These calculated values have been blurred a little, so none is exact

{"formula": "4H-SiC", "case": "Cl_{C}–V_{Si}", "xc": "approximate HSE06 hybrid DFT", "(+2/+1) thermodynamic transition level above the valence band edge [eV]": 0.87}